Neural-network predictions for materials that may not exist:

[ML-DD-RSH-CAM] Ga3Ag4AsS8 (space group P-1), N on S's site (remark: further charges may be stable): transition level above valence band (0/-1) = 0.40 eV